| Formula | Space group | Case | Method | Remark | Result |
|---|---|---|---|---|---|
| HfNiRuAl | F-43m | point defect v_Ni (q = 0), nickel-rich environment | ML-r2SCAN | - | formation energy 0.8 eV |
| amorphous B68H23C9 (2.103 g/cm3) | - | - | ML-r²SCAN+rVV10 | a learned potential made the glass | Young's modulus 256 GPa |
| Re (0001)/polar orthorhombic hafnia-structured HfO2 (100) stack | - | - | ML-r²SCAN+rVV10 with HSE06 band edges | - | Schottky barrier to the conduction band 2.1 eV |
| amorphous Ti59H41 (1.848 g/cm3) | - | - | ML-r2SCAN | a learned potential made the glass | DC dielectric constant 15 |
| ScZr3Pd12 | P4/mmm | - | ML-r2SCAN | - | bare plasma frequency ωpl 3.1 eV |
| Be2GeON2 | C2 | - | ML-HSE06 | - | estimated band gap Eg 5.2 eV |
| Cu3MgTe4 | Cm | - | ML-r²SCAN+rVV10 | - | shear modulus μ 11 GPa |
| WIr on top of InGaP2 (110) | - | - | ML-r2SCAN | - | interface energy per unit area 1.0 J/m² |
| Tb7Al13 | Pmma | - | ML-r2SCAN | 4f levels left out | estimated band gap Eg 0.0 eV |
| Bi3GaO6 | P63mc | - | ML-GW (G0W0@r²SCAN) | - | estimated band gap Eg 3.4 eV |
| F-43m YPtSb(100) on P4mm PbTiO3(100) | - | - | ML-r²SCAN+rVV10 with HSE06 band edges | - | ΔEv (YPtSb relative to PbTiO3) 3.0 eV |
| Ba2Y3Se6 | C2/m | (2 0 -1) surface plane | ML-r²SCAN+rVV10 | - | vacuum work function 2.4 eV |
| Y2IrCu3Ge4 | P-4m2 | - | ML-r2SCAN | - | formation energy from the elements -0.5 eV per atom |
| InAt3 | P-3c1 | (10-10) surface plane | ML-r²SCAN+rVV10 | - | E_vac − E_VBM 6.0 eV |
| Cu2B2SeS3 | C2 | point defect Al_B, in the growth environment that most promotes this defect | ML-r²SCAN with HSE06 band edges | further charges may be stable | formation energy with the Fermi level at midgap 0.5 eV |
| Hf2Au on top of GaAs (001) | - | - | ML-r²SCAN with HSE06 band edges | this method failed a lab check | Schottky barrier to the conduction band 0.4 eV |
| GeK2 | Fd-3m | - | ML-r2SCAN | - | estimated band gap Eg 0.0 eV |
| Co(0001) on Ti-ended TiB2(0001) (aluminium diboride structure) | - | - | ML-r²SCAN+rVV10 | this method failed a lab check | work of separation (WoS) 5.2 J/m² |
| Cd0.125Zn0.875O/In0.25Al0.1875Ga0.5625N grown on Cd0.1875Zn0.8125O(0001) | - | - | ML-HSE06 + spin-orbit coupling | this method failed a lab check | ΔEv (Cd0.125Zn0.875O relative to In0.25Al0.1875Ga0.5625N) 0.0 eV |
| R-3m Bi(0001) on P63mc CdSe(10-10) | - | - | ML-r²SCAN+rVV10 | this method failed a lab check | work of interfacial separation 0.3 J/m² |
| Pb7Bi4Te11Se2 | C2/m | - | ML-r²SCAN+rVV10 | - | r2SCAN-BTE orientationally averaged lattice thermal conductivity at 300 K in the isotopically pure limit 0.7 W/m·K |
| Zr6Ti3SbO2 | P-4m2 | (1 0 0) surface plane | ML-r2SCAN | - | vacuum work function 3.5 eV |
| Sr9Ga2BiN3 | P1 | - | ML-r²SCAN+rVV10 | - | compression modulus 37 GPa |
| amorphous Ti0.6Si0.4O1.71N0.19 on GaN | - | - | ML-r²SCAN with hybrid band edges | a learned potential made the glass; this method failed a lab check | conduction band discontinuity (barrier for electrons) 1.3 eV |
| Pt3Sn (111)/4H-structured SiC (10−10) stack | - | - | ML-r²SCAN+rVV10 with HSE06 band edges | - | Schottky barrier to the conduction band 1.9 eV |
| ZnPd8Ir2 | C2/m | - | ML-r2SCAN | - | estimated band gap Eg 0.0 eV |
| Fm-3m TiC (100)/R-3m RbErO2 (0001) | - | - | ML-r²SCAN+rVV10 with HSE06 band edges | this method failed a lab check; 4f levels left out | Schottky barrier to the conduction band 4.4 eV |
| Ni9I10 | P-1 | - | ML-HSE06 | - | clamped-ion dielectric permittivity ε(∞) 6.7 |
| BiTaON2 | Pna2_1 | (0 1 0) surface plane | ML-r2SCAN | - | specific surface energy 1.1 J/m² |
| Sr3Zn2Ga4 | C2/m | Zn_Ga + Ga_Zn antisite pair, charge: 0 | ML-r2SCAN | - | close anti-site pair energy 0.1 eV |
| RbK2TaS4 | I-42m | - | ML-r²SCAN+rVV10 | - | estimated band gap Eg 2.9 eV |
| ScMn2Si2C | P4/mmm | (1 0 1) surface plane | ML-r2SCAN | - | specific surface energy 1.6 J/m² |